Estimates, from a fitted model

# ML-estimated band gap [eV]
Rb1.75Cs0.25I6Se 1.31
rubidium sodium gallium fluoride (Rb2NaGaF6) 8.89
Cu0.2673Na0.0297Ag0.736In1.011Te1.956 0.96
barium lithium manganese nitride (BaLi3MnN3) 1.05
CsNb3GaCl11 1.54
cesium sodium niobium nitride (Cs0.1Na0.9NbN2) 1.96
Ag2HgGeS4 1.82
Rb2Ge2Sb4Se3S6 1.86
Fe8.5Lu0.5Se6O7.5 0.84
I2O7 3.11
potassium neodymium sulfide (KNdS3) 2.41
Cs0.6Nb6Tl1.4VCl18 1.10
Ba2Sr2B4O10 5.45
terbium silver iodide (TbAg2I5) 2.65
Na3LiLuPO6 5.93
barium nickel selenide (BaNiSe2) 0.49